{"formula": "Ca4Hf8AlZn3B4", "sg": "No. 160", "xc": "ML-r²SCAN", "Im ε_inter at ħω = 0.5 eV": 54}